cesium lithium gadolinium oxide (CsLiGd2O4) in Cmcm, #63 by ML-r²SCAN+U and HSE06 → high-frequency dielectric constant 3.6